A fitted model's guesses for materials that may not exist:

* YIrCuGa$_2$ in #119: ML-r²SCAN colour CIELAB (L*) 77.1